Approximate values: calculated results with some random noise added.

The approximate r²SCAN number for the E_seg,min of tantalum in silver at 500 K is about -0.45 eV.
The upper-bound migration barrier for 3D percolation for interstitial K (Kᵢ) diffusion in rutile GeO₂ (#136, q=+1), according to approximate r²SCAN, is 2.03 eV.
In the case of Sn-doped a-Ti₀.₃₃(Si,Ge)0.67/Si₀.₅Ge₀.₅ contact sample 3 (dopant on Si site 2, layer 4, neighbors: 4 Si), the change in n-type Schottky barrier height from approximate HSE06 + SOC is -0.1 eV.
When vacancy-mediated F diffusion on the O sublattice in monoclinic HfO₂ (#14, q=+1) is treated with approximate r²SCAN, the upper-bound migration barrier for 3D percolation is 3.4 eV.
For reference, the approximate r²SCAN band offset shift (GaAs − Ge) for Pb_Ge at the GaAs/Ge(110) heterointerface (1.46 × 10¹⁴ atoms per square centimeter) is 0.0 eV.
Approximate r²SCAN+rVV10 with HSE06 band edges | 1L hafnium disulfide in contact with vanadium ditelluride (remark: this method failed a lab check: a barrier's change between two contacts, against spectra) | n-type Schottky barrier | 0.8 eV
We consider a defect pair of a substitutional Si impurity at the Al site and an O interstitial in alpha-Al₂O₃, for which the approximate HSE06 metastable (-2/-3) defect level below the bottom of the conduction band is about 1.0 eV.
In this work, the change in n-type Schottky barrier height for sample 1 of Si₀.₅Ge₀.₅ contacted by amorphous Ti₀.₆₂(Si,Ge)0.38 with the Si atom at site 2 of plane 4 (adjacent to 2 Ge and 2 Si) replaced by B at the approximate HSE06 + SOC level is 0.76 eV.
[approximate HSE06] The pairing energy for neutral defects (energy released on pairing) for Se on As's site next to Si on Ga's site in zinc-blende GaAs (F-43m) is -0.94 eV.
Checked the approximate r²SCAN+rVV10 interface separation energy for cobalt aluminide (110) on polar orthorhombic hafnia-structured zirconia(110) (remark: this method failed a lab check: a work of adhesion's change between two substrates) and got 1.73 J/m².
The table lists the approximate HSE06 pairing energy for Mg_Cu• + Zn_Cu× → (Mg_Cu-Zn_Cu)• (energy released on pairing) for a defect pair of a substitutional Mg impurity at the Cu site and a substitutional Zn impurity at the Cu site in cuprite Cu₂O (remark: the host may rearrange around Mg_Cu–Zn_Cu(+1)) as about 0.54 eV.
